Estimated by a model fitted to DFT

- HgCdO<sub>2</sub> (100)/Sc<sub>2</sub>Te<sub>3</sub> (001) interface: ML-predicted r2SCAN+rVV10 interface separation energy 1.08 J m⁻²
- interface between Pb (111) and KTaO<sub>3</sub> (110) (cubic perovskite structure): ML-predicted r2SCAN+rVV10 (remark: this method failed a lab check: a work of adhesion's change between two substrates) work of interfacial separation per unit area 0.44 J m⁻²
- BaNb<sub>4</sub>O<sub>6</sub> (001)/Zr<sub>3</sub>AlN (001) interface: ML-predicted r2SCAN+rVV10 interface separation energy 2.15 J m⁻²
- P4/mmm MnPd(110) on Fd-3m YIr2(110): ML-predicted r2SCAN+rVV10 interface separation energy 3.59 J m⁻²
- P63/mmc BN(0001) on F-43m ScPdSb(110): ML-predicted r2SCAN+rVV10 interface separation energy 0.37 J m⁻²
- Ti<sub>5</sub>Se<sub>4</sub> (100)/LaBi (100) interface: ML-predicted r2SCAN+rVV10 interface separation energy 0.52 J m⁻²
- TiN (100)/SmRh (100) interface: ML-predicted r2SCAN+rVV10 interface separation energy 2.8 J m⁻²
- HfGe<sub>2</sub> (001)/Pd<sub>2</sub>Si (10-10) interface: ML-predicted r2SCAN+rVV10 interface separation energy 2.73 J m⁻²
- Pnnm NiSb2(101) on Fm-3m CaTe(100): ML-predicted r2SCAN+rVV10 (remark: this method failed a lab check: work of separation) interface separation energy 0.54 J m⁻²
- Y<sub>5</sub>Ge<sub>3</sub> (10-10)/ThS<sub>2</sub> (100) interface: ML-predicted r2SCAN+rVV10 (remark: this method failed a lab check: work of separation) interface separation energy 2.17 J m⁻²
- Cu3Au(111) on Mo-ended MoB2(0001) (rhombohedral MoB2 structure): ML-predicted r2SCAN+rVV10 (remark: this method has passed no lab check, and failed one on pairs that react) work of interfacial separation per unit area 3.82 J m⁻²
- Au (110)/BaAgP (10-10) interface: ML-predicted r2SCAN+rVV10 (remark: this method failed a lab check: work of separation) interface separation energy 1.75 J m⁻²